{"compound": "La3Ti2Al2Zn2Ge2", "space_group": "C2/m, #12", "method": "ML-r2SCAN", "ρλ figure of merit along the worst transport axis [×10⁻¹⁶ Ω m²]": 61}
{"compound": "YIr6Sn6", "space_group": "Amm2, #38", "method": "ML-r2SCAN", "ρλ figure of merit along the worst transport axis [×10⁻¹⁶ Ω m²]": 64}
{"compound": "Mn2Al3Ag9Au13", "space_group": "I4/mmm, #139", "method": "ML-r2SCAN", "ρλ figure of merit along the worst transport axis [×10⁻¹⁶ Ω m²]": 15.9}
{"compound": "Sc6MgRh5", "space_group": "Immm, #71", "method": "ML-r2SCAN", "ρλ figure of merit along the worst transport axis [×10⁻¹⁶ Ω m²]": 22.3}
{"compound": "CaMnPdGe2", "space_group": "I-4m2, #119", "method": "ML-r2SCAN", "ρλ figure of merit along the worst transport axis [×10⁻¹⁶ Ω m²]": 33.4}
{"compound": "ZnCr2Sn4", "space_group": "C2/m", "method": "ML-r2SCAN", "ρλ figure of merit along the worst transport axis [×10⁻¹⁶ Ω m²]": 44.9}
{"compound": "SrRhCu", "space_group": "Pnma, #62", "method": "ML-r2SCAN", "ρλ figure of merit along the worst transport axis [×10⁻¹⁶ Ω m²]": 54}
{"compound": "YAlCo3Sb4Br", "space_group": "P-4m2, #115", "method": "ML-r2SCAN", "ρλ figure of merit along the worst transport axis [×10⁻¹⁶ Ω m²]": 124}
{"compound": "Mg6Au5P", "space_group": "Immm, #71", "method": "ML-r2SCAN", "ρλ figure of merit along the worst transport axis [×10⁻¹⁶ Ω m²]": 16.2}
{"compound": "SrFe2Rh3", "space_group": "Cmcm, #63", "method": "ML-r2SCAN", "ρλ figure of merit along the worst transport axis [×10⁻¹⁶ Ω m²]": 35.3}
{"compound": "Hf2BiRh5", "space_group": "Pbam, #55", "method": "ML-r2SCAN", "ρλ figure of merit along the worst transport axis [×10⁻¹⁶ Ω m²]": 89}
{"compound": "Zr2Sc2Ni3Te2Rh3", "space_group": "Pm, #6", "method": "ML-r2SCAN", "ρλ figure of merit along the worst transport axis [×10⁻¹⁶ Ω m²]": 40.0}
{"compound": "Mg5Os2Te2", "space_group": "Cmce, #64", "method": "ML-r2SCAN+rVV10", "ρλ figure of merit along the worst transport axis [×10⁻¹⁶ Ω m²]": 110}
{"compound": "LaNi4Si", "space_group": "Cmmm, #65", "method": "ML-r2SCAN", "ρλ figure of merit along the worst transport axis [×10⁻¹⁶ Ω m²]": 15.7}
{"compound": "Y3Pd4Al2", "space_group": "C2/m, #12", "method": "ML-r2SCAN", "ρλ figure of merit along the worst transport axis [×10⁻¹⁶ Ω m²]": 28.0}
{"compound": "Ba4Y5Bi11Pd6", "space_group": "Cmce, #64", "method": "ML-r2SCAN+rVV10", "ρλ figure of merit along the worst transport axis [×10⁻¹⁶ Ω m²]": 139}
{"compound": "Sr2Au3Ga", "space_group": "R-3m, #166", "method": "ML-r2SCAN", "ρλ figure of merit along the worst transport axis [×10⁻¹⁶ Ω m²]": 16.2}
{"compound": "La4Yb2Se2SO6", "space_group": "Pm", "method": "ML-r2SCAN", "ρλ figure of merit along the worst transport axis [×10⁻¹⁶ Ω m²]": 702}
{"compound": "LaCdSb2", "space_group": "Cm, #8", "method": "ML-r2SCAN", "ρλ figure of merit along the worst transport axis [×10⁻¹⁶ Ω m²]": 80}
{"compound": "V2PdRh", "space_group": "P4/mmm, #123", "method": "ML-r2SCAN", "ρλ figure of merit along the worst transport axis [×10⁻¹⁶ Ω m²]": 9.9}
{"compound": "PtAuBi6", "space_group": "R-3, #148", "method": "ML-r2SCAN+rVV10", "ρλ figure of merit along the worst transport axis [×10⁻¹⁶ Ω m²]": 16.9}
{"compound": "Ca3Ga3Ag2Au4", "space_group": "C2/m, #12", "method": "ML-r2SCAN", "ρλ figure of merit along the worst transport axis [×10⁻¹⁶ Ω m²]": 26.5}
{"compound": "Al2Pt2Ga", "space_group": "C2/m, #12", "method": "ML-r2SCAN", "ρλ figure of merit along the worst transport axis [×10⁻¹⁶ Ω m²]": 20.6}
{"compound": "Zr3Ni4Si2", "space_group": "P-62m, #189", "method": "ML-r2SCAN", "ρλ figure of merit along the worst transport axis [×10⁻¹⁶ Ω m²]": 22.2}